Estimates, from a fitted model

# ML-estimated lattice parameter [nm]; ML-estimated formation energy [eV/atom]; ML-estimated highest zone-center phonon frequency [meV]; ML-estimated indentation hardness [HV]
Ag₂AlSb₃ (Fd3̄m, #227): 0.848, -0.05, 29.7, 271
Zn2CuSe2 (I4/mmm): 0.3994, -0.59, 30.8, 171
CaFe₂Sb₁.₈P₀.₂ (I4/mmm, #139): 0.4181, -0.43, 37.7, 318
MgMnSn (P4/nmm, #129): 0.4454, -0.21, 31.6, 274
MnPt₀.₀₆Ru₀.₉₄ (Pm3̄m, #221): 0.3914, -0.12, 31.4, 589
Ho₂LaO₇Sb (Fd3̄m, #227): 1.027, -3.31, 95.7, 1084
Fe₁.₇₇Ni₀.₉₂₁₆Ag₀.₀₃₈₄Ru₀.₂₇P (I4̄, #82): 0.989, -0.40, 51.6, 732
CaCu₂O₆W (R3, #146): 0.641, -1.96, 107, 648
Sc₀.₉Lu₀.₁AuSn (F4̄3m, #216): 0.656, -0.84, 26.5, 471
Ge₂Yb (Fd3̄m, #227): 0.633, -0.60, 28.0, 308
Eu5V3O12F (P63/m): 0.842, -3.23, 91.5, 791
LaSbMg (F-43m): 0.5261, -0.86, 29.3, 322
Tm₀.₇₂Dy₀.₂₈Al₂ (Fd3̄m, #227): 0.795, -0.52, 40.5, 403
GeRe2O6 (R-3m): 0.4723, -1.70, 96.3, 1504
Ce₀.₃₆La₀.₆₄Ni₉Si₄ (I4/mcm, #140): 0.852, -0.56, 50.2, 918
O₉P₃RbZn (I4̄3d, #220): 0.915, -2.43, 155, 502
Cd₀.₃₄Ag₀.₆₆O (F4̄3m, #216): 0.5701, -0.45, 65.4, 331
Au₃Ga₇Ho (R3̄c, #167): 0.835, -0.37, 28.9, 399
Ni0.37Sr0.63MoO4 (I41/a): 0.5735, -2.28, 115, 462
Ca₂Sn₀.₉₆Hf₀.₀₄SbO₆.₅ (Fd3̄m, #227): 0.971, -2.57, 100, 1048
Cu₆OS₈V (P4̄m2, #115): 0.725, -0.46, 73.1, 273
CoCrFeMnZn (Fm3̄m, #225): 0.5792, -0.09, 35.6, 372
NaTl₀.₉₉Rb₀.₀₁O₂ (R3̄m, #166): 0.3488, -1.25, 57.1, 257